Mg₁₄HfSb (magnesium hafnium antimonide) (Amm2) was studied in ML-DFT-r2SCAN, where its G equals 21.3 GPa. Y2Ta4CuC2 (R-3m) was studied in ML-DFT-r2SCAN, where its G equals 68 GPa. Within ML-DFT-r2SCAN, the In-Al-Pt compound InAl₂Pt₂ (P3̄m1) is found to have a G of 62 GPa. Within ML-r2SCAN+rVV10, NaZrSi₂BO₈ (P1̄) is found to have a G of 64 GPa. La2PtBiSb (R3m) was studied in ML-DFT-r2SCAN, where its G equals 32.4 GPa. Within ML-DFT-r2SCAN, KZn₃Sn₂O₆ (potassium zinc tin oxide) (C2/m) is found to have a G of 31.9 GPa. Within ML-DFT-r2SCAN, Li₆Ca₃V₂O₁₁ (lithium calcium vanadium oxide) (Pmma) is found to have a G of 48.1 GPa. Within ML-DFT-r2SCAN, Hf₃Ga₇Fe₂Pd₁₉Ru₃ (P3̄m1) is found to have a G of 61 GPa. Within ML-r2SCAN+U, BaCo₃O₆ (barium cobalt oxide) (C2/m) is found to have a G of 57 GPa. In3Ga (Fm-3m) was studied in ML-DFT-r2SCAN, where its G equals 5.7 GPa. Al(SCN)₃ (P3̄1m) was studied in ML-r2SCAN+rVV10, where its G equals 12.9 GPa. Within ML-r2SCAN+rVV10, Eu₃Zn₂Sb₄ (europium zinc antimonide) (C2/m) is found to have a G of 26.4 GPa. the La-Mg-Ga compound LaMgGa₃ (I4mm) was studied in ML-DFT-r2SCAN, where its G equals 35.4 GPa. MgNi3Ge2 (P6mm) was studied in ML-DFT-PBEsol, where its G equals 59 GPa. Within ML-DFT-r2SCAN, Tm₄Pd₃Ge (thulium palladium germanide) (Pmm2) is found to have a G of 30.1 GPa. Within ML-r2SCAN+rVV10, VO(PO₃)₃ (P2₁/c) is found to have a G of 30.3 GPa. Y₄NiIn₃O₁₂ (yttrium nickel indium oxide) (P1̄) was studied in ML-r2SCAN+U, where its G equals 69 GPa. Within ML-DFT-r2SCAN, the Rh-Al compound Rh₂Al (Pnma) is found to have a G of 84 GPa. Within ML-r2SCAN+rVV10, Sr₃PbSeS₃ (R3m) is found to have a G of 31.7 GPa. U₃O₈(OH)₂ (P3m1) was studied in ML-DFT-r2SCAN, where its G equals 31.0 GPa. Within ML-DFT-r2SCAN, Ni₆ZnSb (nickel zinc antimonide) (P6̄m2) is found to have a G of 72 GPa. CaRhPt₂B (calcium rhodium platinum boride) (P3̄m1) was studied in ML-DFT-r2SCAN, where its G equals 57 GPa. Within ML-r2SCAN+rVV10, NaHoTe₂ (sodium holmium telluride) (C2/m) is found to have a G of 22.9 GPa. Within ML-DFT-r2SCAN, Sc₁₀Sb₃Te₃ (P6̄2m) is found to have a G of 39.4 GPa. Within ML-r2SCAN+rVV10, Mg₃BeSe₄ (magnesium beryllium selenide) (I4̄2m) is found to have a G of 22.7 GPa. the Au-Ga-Sn compound AuGa₂Sn₄ (P6̄m2) was studied in ML-DFT-r2SCAN, where its G equals 13.4 GPa. Within ML-DFT-r2SCAN, Rh₆B₂C (Fm3̄m) is found to have a G of 90 GPa. RbCaPS4 (P21/m) was studied in ML-DFT-r2SCAN, where its G equals 9.8 GPa. the Ba-Cd-Ta compound Ba₃Cd₄Ta₄ (P4₁2₁2) was studied in ML-r2SCAN+rVV10, where its G equals 19.2 GPa. Within ML-DFT-r2SCAN, ZrCu₆Si₂ (zirconium copper silicide) (P3̄m1) is found to have a G of 52 GPa. Within ML-DFT-r2SCAN, KFe₄N₄ (potassium iron nitride) (P3̄m1) is found to have a G of 50 GPa. Within ML-DFT-r2SCAN, Mg₃Al₈Si₃P₁₄ (F4̄3m) is found to have a G of 45.3 GPa.